{"compound": "AlGa19BiAs19", "space_group": "I-4m2", "method": "ML-r2SCAN+rVV10", "electron effective mass m* [mₑ]": 0.064}
{"compound": "BaCuGaCl6", "space_group": "C2", "method": "ML-r2SCAN", "electron effective mass m* [mₑ]": 0.66}
{"compound": "SrAg2P4O12", "space_group": "P4/nbm", "method": "ML-r2SCAN", "electron effective mass m* [mₑ]": 0.54}
{"compound": "Zn2RuCl6", "space_group": "C2/m", "method": "ML-r2SCAN+rVV10", "electron effective mass m* [mₑ]": 1.98}
{"compound": "Be4B2BrNO12", "space_group": "C2", "method": "ML-r2SCAN+rVV10", "electron effective mass m* [mₑ]": 5.3}
{"compound": "C6H8N2O3S", "space_group": "P21/c", "method": "ML-r2SCAN+rVV10", "electron effective mass m* [mₑ]": 5.4}
{"compound": "C11H14N4O9", "space_group": "P21", "method": "ML-r2SCAN+rVV10", "electron effective mass m* [mₑ]": 12.5}
{"compound": "Mg7CdAs2F10", "space_group": "P-6", "method": "ML-r2SCAN", "electron effective mass m* [mₑ]": 0.42}
{"compound": "RaH2", "space_group": "P63/mmc", "method": "ML-r2SCAN", "electron effective mass m* [mₑ]": 0.51}
{"compound": "LiFeAlH6", "space_group": "P312", "method": "ML-r2SCAN", "electron effective mass m* [mₑ]": 1.01}
{"compound": "Na3UGe2Se2S4", "space_group": "P1", "method": "ML-r2SCAN+rVV10", "electron effective mass m* [mₑ]": 5.4}
{"compound": "Rb2NaNpSe4", "space_group": "P2/m", "method": "ML-r2SCAN+rVV10", "electron effective mass m* [mₑ]": 4.6}
{"compound": "KHPO3F", "space_group": "P4/mbm", "method": "ML-r2SCAN", "electron effective mass m* [mₑ]": 0.54}
{"compound": "Pb2CdBr6", "space_group": "R-3", "method": "ML-r2SCAN+U+rVV10", "electron effective mass m* [mₑ]": 0.71}
{"compound": "Cs3Ca2NpSe6", "space_group": "C2/m", "method": "ML-r2SCAN+rVV10", "electron effective mass m* [mₑ]": 4.2}
{"compound": "PdCrSbO6", "space_group": "P42nm", "method": "ML-r2SCAN+U", "electron effective mass m* [mₑ]": 1.16}
{"compound": "S6H34B20N2O2", "space_group": "P-1", "method": "ML-r2SCAN+rVV10", "electron effective mass m* [mₑ]": 5.7}
{"compound": "AsTiTaO6", "space_group": "P42nm", "method": "ML-r2SCAN+U", "electron effective mass m* [mₑ]": 3.0}
{"compound": "MgHg2Se3", "space_group": "Imm2", "method": "ML-r2SCAN, without spin-orbit coupling, over all directions", "electron effective mass m* [mₑ]": 0.071}
{"compound": "Hg3BeTe4", "space_group": "P-43m", "method": "ML-r2SCAN", "electron effective mass m* [mₑ]": 0.061}
{"compound": "CsYCdBr6", "space_group": "P312", "method": "ML-r2SCAN+U+rVV10", "electron effective mass m* [mₑ]": 0.66}
{"compound": "C10H5PuO3", "space_group": "P-1", "method": "ML-r2SCAN+rVV10", "electron effective mass m* [mₑ]": 14.9}
{"compound": "C13H15NOSe2", "space_group": "P21", "method": "ML-r2SCAN+rVV10", "electron effective mass m* [mₑ]": 4.5}
{"compound": "GdS2", "space_group": "P21/c", "method": "ML-r2SCAN+rVV10", "electron effective mass m* [mₑ]": 0.39}